Estimated by a model fitted to DFT

crystal, space group, system, method, result
bixbyite In2O3, -, Be occupying one In site next to the Si-on-In substitution, ML-estimated HSE06, binding energy associated with Be_In(-1) + Si_In(+1) → Be_In–Si_In(0) 0.64 eV
C, Fd-3m, F_i-N_i pair, surrogate HSE06, stabilization energy of the pair in F_i(-1) + N_i(-1) → F_i–N_i(-2) 0.14 eV